These calculated values have been blurred a little, so none is exact

approximate HSE06 predicts that the nearest-neighbour pair of an extra H atom between lattice sites and a single Sc atom replacing Si in 4H-SiC has a binding energy (attraction positive) for Sc_Si(-1) + H_i(-1) → Sc_Si–H_i(-2) of 0.18 eV.
approximate HSE06 gives a nearest-neighbor pair of a Zr_Ga substitution and a Si_Ga substitution in β-Ga2O3 a binding energy for E_F pinned at the conduction band's bottom of 0.19 eV.
approximate HSE06 predicts that Lu on Hf's site next to S on O's site in monoclinic HfO2 [P21/c] (remark: a level of Lu_Hf–S_O may be missing) has a (+3/+1) level measured from the valence band maximum of 1.74 eV.
approximate HSE06 predicts that N on O's site next to Sc on Zr's site in monoclinic ZrO2 (remark: the host may rearrange around N_O–Sc_Zr(+3)) has a +3/+2 level, VBM-referenced of 1.56 eV.